1. LaCuZnAl2 (Imm2, #44): ML-r²SCAN reflectance (550 nm) 55.4 %
2. La3Rh2Pt9 (Immm, #71): ML-r²SCAN reflectance (550 nm) 56.8 %